CuHg8As8P7 (space group Cm) was studied in ML-r2SCAN+rVV10, where its bulk modulus equals 33.3 GPa.
the Ca impurity in Cu at T = 500 K was studied in ML-DFT-r2SCAN, where its free energy of segregation to grain boundaries equals -1.39 eV.
Within ML-HSE06+D3, AsGaSZn (space group R3m, #160) is found to have a static dielectric constant of 10.3.
the Hf-ended orthorhombic perovskite-structured SrHfO<sub>3</sub>(101)/CuAu(101) interface was studied in ML-r2SCAN+rVV10 with HSE06 band edges, where its electron barrier equals 2.90 eV.